Task: estimate the ML-r2SCAN+U result for rubidium manganese fluoride (Rb<sub>4</sub>MnF<sub>6</sub>) (space group R-3c, #167).
Answer: hole mass 38 m0

Q: What does ML-r2SCAN and r2SCAN+rVV10 give for C<sub>10</sub>H<sub>18</sub>OS<sub>4</sub> (space group P2<sub>1</sub>, #4)?
A: The ε<sub>∞</sub> is 2.79.

Q: What does ML-r2SCAN meta-GGA give for K<sub>2</sub>HgCl<sub>4</sub>·H<sub>2</sub>O (space group Pbam, #55)?
A: The bulk modulus B<sub>0</sub> is 16.7 GPa.

Task: estimate the ML-r2SCAN meta-GGA result for the (104) surface of Hf3Se2 (space group I4/mmm).
Answer: E<sub>ads</sub>(C) from r2SCAN 1.40 eV

Q: What does ML-r2SCAN+D3 give for Se<sub>84</sub>Si<sub>13</sub>Ga<sub>3</sub> glass (remark: a learned potential made the glass)?
A: The predicted E<sub>g</sub> (without band tails) is 1.71 eV.

Task: estimate the ML-r2SCAN meta-GGA result for a (110) slab of Ti-Ir-Zn compound Ti<sub>2</sub>Ir<sub>3</sub>Zn (space group P4/mmm, #123).
Answer: work function φ 4.63 eV

Q: What does ML-HSE06 hybrid DFT give for In4PBi2Se (space group P2/m)?
A: The predicted band gap E<sub>g</sub> is 0.00 eV.

Task: estimate the ML-HSE06 hybrid DFT result for cadmium gallium copper oxide (Cd<sub>2</sub>Ga<sub>12</sub>Cu<sub>4</sub>O<sub>25</sub>) (space group P-1, #2) (remark: without LO-TO splitting).
Answer: highest optical phonon frequency at Γ 757 cm⁻¹

Q: What does ML-r2SCAN meta-GGA give for strontium gold fluoride (Sr<sub>2</sub>AuF<sub>6</sub>) (space group P-1, #2)?
A: The hole mass is 14.4 m0.

Q: What does ML-HSE06 hybrid DFT give for a (10-1) slab of Ag<sub>5</sub>Sr<sub>3</sub>Ba<sub>2</sub>As<sub>2</sub>P<sub>3</sub> (space group P-1, #2) (from the bulk band edges)?
A: The ionization energy is 3.18 eV.

Task: estimate the ML-r2SCAN meta-GGA result for Te<sub>3</sub>C<sub>4</sub>SeO<sub>16</sub> (space group Cc, #9).
Answer: static dielectric constant ε<sub>0</sub> 16.7

Task: estimate the ML-HSE06 on a learned potential's paths result for K interstitial migration in potassium cadmium phosphide (KCd<sub>4</sub>P<sub>3</sub>) (space group R-3m, #166) (ion charge: 2, path: the easiest).
Answer: migration energy 0.42 eV

Q: What does ML-r2SCAN meta-GGA give for the Mg-Au-Ga compound Mg<sub>3</sub>Au<sub>3</sub>Ga<sub>2</sub> (space group P1, #1)?
A: The formation energy per atom is -0.40 eV per atom.

Q: What does ML-r2SCAN with hybrid band edges give for a-P<sub>0.8</sub>Ho<sub>0.2</sub>O<sub>2.3</sub> deposited on GaN (remark: a learned potential made the glass; this method failed a lab check; 4f levels left out)?
A: The CBM of P<sub>0.8</sub>Ho<sub>0.2</sub>O<sub>2.3</sub> relative to GaN is 4.58 eV.

Task: estimate the ML-r2SCAN meta-GGA result for a (11-1) slab of strontium nickel antimonide (SrNi<sub>2</sub>Sb<sub>2</sub>) (space group C2/c, #15).
Answer: E<sub>ads</sub>(O) from r2SCAN -0.17 eV

Q: What does ML-r2SCAN meta-GGA give for a (10-10) slab of copper gallium germanide (Cu<sub>2</sub>GaGe) (space group P3m1, #156)?
A: The work function φ is 4.50 eV.